Estimates, from a fitted model

Columns: ML-estimated incompressibility [gigapascals]; ML-estimated Debye characteristic temperature [kelvin]; ML-estimated formation enthalpy [eV atom⁻¹]; ML-estimated volume per atom [Å³]; ML-estimated highest zone-center phonon frequency [THz]
ErLiTe2 35, 200, -1.44, 28, 6.31
InMg2O6Ru 160, 524, -2.08, 10.9, 22.0
Bi5F18Li3 56, 273, -2.56, 13.3, 14.5
GaO3Sc 200, 614, -3.11, 11.0, 21.0
Nb0.97Ga0.03B1.99 290, 844, -0.73, 9.0, 24.3
Cl3K 11, 175, -1.14, 28, 11.5
GeNiO3 200, 607, -1.72, 9.8, 22.3
AlC0.7N0.3Ti2 150, 703, -0.87, 13.6, 19.9
InNb3Tb2Zn2 100, 275, -0.26, 20, 7.01
Ti0.9Nb0.1O0.0018 110, 321, -0.03, 17.5, 8.39
AlC4PTi6 (P6_3/mmc) 180, 755, -1.00, 12.0, 19.9
ClMnO6Sr2 72, 348, -2.09, 13.8, 25.9
Gd4O9Tb2 (Pbcn) 130, 373, -3.79, 15.3, 18.5
Cd3ClH5O12Pd3 59, 278, -0.89, 11.8, 66.1
Te0.6Cs0.4 13, 122, -0.86, 45, 5.03
Mg0.99Sn0.01H2O2 40, 579, -1.92, 8.2, 120
C3K 27, 282, 0.11, 18.7, 69.9
CaO7P2Zn 79, 487, -2.71, 11.6, 36.4
Re0.24Ir0.76 360, 429, -0.17, 14.1, 5.33
Pr2Ru2S7 100, 336, -1.36, 19.3, 11.7
Al2Cd3S18Si6 (P6/mcc) 43, 298, -0.93, 22, 19.3
B3F12La 34, 306, -3.46, 13.1, 31.3
DySe 80, 217, -2.08, 23, 5.39
BaFe2Ni9 (P6/mmm) 130, 346, -0.09, 13.2, 8.97